Learned estimates of DFT results for known or invented materials (not calculations).

With ML-r2SCAN+U, we obtain for the (11-20) surface of La2FeBO6 (space group R-3) a filled surface-state level above E_v of 0.200 eV.
Calculations on PtHgMgO4(1 1 0) surface (space group Imma, No. 74) with ML-r²SCAN yield a filled surface-state level above E_v of 0.222 eV.
Calculations on dimagnesium diphosphate(1 0 0) surface (space group C2/m, No. 12) with ML-r2SCAN+U yield a filled surface-state level above E_v of 1.09 eV.
With ML-r²SCAN, we obtain for the (001) surface of NaYW2O8 (space group C2/c) a filled surface-state level above E_v of 0.327 eV.